La4Ru2Mg (space group Cc) / ML-r2SCAN meta-GGA / ρ × λ (best axis) 49.7 ×10⁻¹⁶ Ω m²
Hf4SnSiC2 (space group P-6m2) / ML-r2SCAN meta-GGA / ρ × λ (best axis) 12.8 ×10⁻¹⁶ Ω m²
intermetallic LaRh2Al2 (space group P4/mbm) / ML-r2SCAN meta-GGA / ρ × λ (best axis) 13.0 ×10⁻¹⁶ Ω m²
intermetallic Ti2Co2La (space group P4/mbm) / ML-r2SCAN meta-GGA / ρ × λ (best axis) 14.9 ×10⁻¹⁶ Ω m²
Sr3LaSc8P8 (space group P4/mbm) / ML-r2SCAN meta-GGA / ρ × λ (best axis) 30.1 ×10⁻¹⁶ Ω m²
Sr5Si2As (space group I4/mcm) / ML-r2SCAN meta-GGA / ρ × λ (best axis) 452 ×10⁻¹⁶ Ω m²
lanthanum rhodium oxide La4Rh2O (space group C2/m) / ML-r2SCAN meta-GGA / ρ × λ (best axis) 23.0 ×10⁻¹⁶ Ω m²
Sc4HfAl5 (space group P4/mmm) / ML-r2SCAN meta-GGA / ρ × λ (best axis) 15.1 ×10⁻¹⁶ Ω m²
silver indium manganese selenide Ag3In3MnSe8 (space group R-3m) / ML-r²SCAN+rVV10 / ρ × λ (best axis) 45.7 ×10⁻¹⁶ Ω m²
Cd5Ni6Tl (space group Cmmm) / ML-r2SCAN meta-GGA / ρ × λ (best axis) 9.4 ×10⁻¹⁶ Ω m²
strontium lanthanum scandium silicide Sr4LaScSi12 (space group Cmmm) / ML-r2SCAN meta-GGA / ρ × λ (best axis) 16.0 ×10⁻¹⁶ Ω m²
intermetallic La6Rh4Pt (space group I-42m) / ML-r2SCAN meta-GGA / ρ × λ (best axis) 23.2 ×10⁻¹⁶ Ω m²
intermetallic MgZr12Al3 (space group P-6m2) / ML-r2SCAN meta-GGA / ρ × λ (best axis) 18.7 ×10⁻¹⁶ Ω m²
intermetallic Ta2FeCr3 (space group R-3m) / ML-r2SCAN meta-GGA / ρ × λ (best axis) 12.6 ×10⁻¹⁶ Ω m²
intermetallic Ca28Mg2ScPd7 (space group I41/amd) / ML-r2SCAN meta-GGA / ρ × λ (best axis) 30.0 ×10⁻¹⁶ Ω m²
Ba10Gd2FeSi2Ge6 (space group C2/m) / ML-r2SCAN meta-GGA / ρ × λ (best axis) 114 ×10⁻¹⁶ Ω m²